Approximate values from a learned model for possibly hypothetical materials:

Q: What does ML-r2SCAN give for Ba3InGa4 (C2/m)?
A: The formation enthalpy is -0.52 eV atom⁻¹.